YGa/AlGaN2 (0001) contact / ML-r2SCAN with HSE06 band edges (remark: this method failed a lab check) / φBn: 1.04 eV
Rh host with S solute at T = 700 K / ML-r2SCAN meta-GGA / free energy of grain boundary segregation: -1.55 eV
Pm-3m YZn(110) on Cmc21 Zn2PN3(100) / ML-r2SCAN+rVV10 (remark: this method failed a lab check) / work of separation: 2.10 J/m2
tetragonal Hf3Zr3Co3Ru2 intermetallic (P42/ncm, #138) / ML-r2SCAN meta-GGA / plasma frequency ωp: 3.54 eV
Zr14FeNi2Ru7Au7 (C2/m) / ML-r2SCAN meta-GGA / G: 54 GPa
AlAs0.875P0.125/Si0.8125Ge0.1875 on Si0.75Ge0.25(001) / ML-HSE06 + spin-orbit coupling (remark: this method failed a lab check) / ΔEv (first layer relative to the second layer): -0.37 eV
orthorhombic YCoSn intermetallic (Pnma, #62), neutral Y vacancy (V_{Y}), Y-rich / ML-r2SCAN meta-GGA / formation energy E_f: 3.07 eV
CaAl12Se19 (P63mc) / ML-r2SCAN meta-GGA / electronic contribution to the dielectric constant: 6.30
hexagonal Ca2Nb2ZnGaAg2 (P-6, #174) / ML-r2SCAN meta-GGA / plasma frequency ωp: 2.81 eV
Sn2HfTiN4 (P212121) / ML-HSE06, on the structure from r2SCAN / ε∞ (HSE06): 10.0
Ta2O5 (100) (B-type pentoxide structure) covered by Nb (110) / ML-r2SCAN+rVV10 with HSE06 band edges / φBn: 0.85 eV
orthorhombic Rb2ZnSiTe4 (Fddd, #70) / ML-r2SCAN+rVV10 / predicted bandgap: 1.51 eV
β-Al0.25Ga1.75O3/β-Ga2O3 on β-Ga2O3(010) / an ML model of a dielectric-dependent hybrid + spin-orbit coupling (remark: this method failed a lab check) / ΔEv (first layer relative to the second layer): 0.03 eV
B16Se15Te (Cm) / ML-r2SCAN+D4 / E_f: -0.17 eV/atom
monoclinic calcium europium niobium oxide CaEu2NbO6 (P21/c, #14) / ML-r2SCAN meta-GGA / predicted bandgap: 0.00 eV
trigonal cobalt indium fluoride CoIn2F9(01-11) surface (P-3m1, #164) / ML-r2SCAN meta-GGA / surface energy per unit area: 0.68 J/m2
PdSe2 monolayer contacted by CoSi2 (111) / ML-r2SCAN+rVV10 / ideal work of separation (unrelaxed): 2.07 J/m2
amorphous Ca0.7Si0.3O0.95N0.24 on GaSb / ML-r2SCAN with hybrid band edges (remark: a learned potential made the glass; this method failed a lab check) / conduction band offset (insulator relative to the semiconductor): 2.05 eV
rhombohedral sodium iridium selenide NaIrSe2 (R-3m, #166), P substituting for Se (P_{Se}) / an ML model of the study of a defect (r2SCAN+rVV10, against HSE06's band edges, with one trapped carrier's self-interaction removed) (remark: further charges may be stable) / defect formation energy at mid-gap under the most favorable growth conditions: 0.70 eV
monoclinic barium lanthanum iridium oxide BaLaIrO6(10-1) surface (C2/m, #12) / ML-r2SCAN meta-GGA / surface energy per unit area: 0.52 J/m2
cubic ScAgSn intermetallic (F-43m, #216), at 300 K / ML-r2SCAN meta-GGA / lattice thermal conductivity without isotope scattering: 9.1 W/m·K
tetragonal Rb3AuIn8 intermetallic (I-4m2, #119), (001) slab / ML-r2SCAN meta-GGA / surface energy per unit area: 0.37 J/m2
cubic hafnium tungsten oxide Hf7WO16(221) surface (Fm-3m, #225) / ML-r2SCAN meta-GGA / IP: 4.66 eV
largely disordered Ti3Sc gate electrode on a-HfSiO4 / ML-r2SCAN meta-GGA (remark: a learned potential made the glass; this method failed a lab check) / effective gate work function φm,eff: 3.75 eV
amorphous Sr43Si37Cu20 oxide / ML-r2SCAN+rVV10 (remark: a learned potential made the glass) / mass density: 3.95 g cm⁻³
monolayer h-BN on In(001) / ML-r2SCAN+rVV10 with HSE06 band edges (remark: this method failed a lab check) / φBn: 2.61 eV
tetragonal Na2PdSi5S12 (I4/mcm, #140) / ML-r2SCAN meta-GGA / predicted bandgap: 1.99 eV
MgTiAc2O6 (C2/c) / ML-r2SCAN+U / predicted bandgap: 3.66 eV
non-crystalline Si0.78Zr0.22OxNy (N/(N+O) = 0.39) / ML-r2SCAN+rVV10 (remark: a learned potential made the glass) / E_form: -2.27 eV/atom
ScCl3 (P-1) / ML-r2SCAN and r2SCAN+rVV10 / static εr: 6.6
cubic Zn (zinc) (Fm-3m, #225), dilute limit of Ru doping / ML-r2SCAN meta-GGA / solution energy relative to the elemental solute: -0.11 eV
monoclinic NbAlZn3CoIr7 (P2/m, #10) / ML-r2SCAN meta-GGA / G: 115 GPa